Approximate values from a learned model for possibly hypothetical materials (not simulated directly)

1. monoclinic In3Cu7Pd8 (space group C2/m): ML-r2SCAN plasma frequency 5.56 eV
2. tetragonal Au3Ca4Si (space group I4/mmm): ML-r2SCAN estimated band gap 0.00 eV
3. monoclinic BiSbO3 (space group P21): ML-r2SCAN+D4 static dielectric constant 17.5
4. tetragonal Mn2LaGe2 (space group I4/mmm), (1 0 2) slab: ML-RPBE adsorption energy of CH3 by RPBE 0.75 eV
5. monoclinic Hf2Cu2O5 (space group P21/c), (0 1 1) slab: ML-r2SCAN surface energy 0.93 J/m²
6. amorphous Si0.53Sr0.47O1.17N0.24: ML-HSE06 (remark: a learned potential made the glass) estimated gap with tail states 4.23 eV
7. LaPd2O4 (space group I41/a): ML-r2SCAN plasma frequency 2.12 eV
8. monoclinic In2AlLiK2C6N12 (space group P21/c): ML-HSE06 estimated band gap 4.21 eV
9. tetragonal NbO5P (space group I-4m2), substitutional carbon on the oxygen site: ML-r2SCAN with HSE06 band edges (remark: further charges may be stable) transition level above valence band (0/-1) 3.03 eV
10. hexagonal Ti3GaN2 (space group P63/mmc), (10-10) slab: an ML model of the study of adsorption in HSE06 (starting from r2SCAN's structures) adsorption energy of H by HSE06 -0.57 eV
11. monoclinic Y2CdF8 (space group Cm): ML-r2SCAN electron effective mass 0.71 electron masses
12. titanium trisulfide monolayer in contact with aluminum(100): ML-r2SCAN+rVV10 unrelaxed work of separation 2.41 J/m²
13. tetragonal ZrCr2ZnSe6 (space group I41/amd), selenium vacancy: ML-r2SCAN with HSE06 band edges (remark: further charges may be stable) transition level above valence band (+1/0) 0.78 eV
14. triclinic AuAgAl2CaCs2I14 (space group P-1): ML-r2SCAN and r2SCAN+rVV10 static dielectric constant 8.6
15. tetragonal GaK2H2 (space group I4/mmm): ML-r2SCAN+rVV10 shear modulus 8.2 GPa
16. strontium orthovanadate (01-12)/yttrium oxide (110): ML-r2SCAN+rVV10 with HSE06 band edges valence offset (film less substrate) -0.75 eV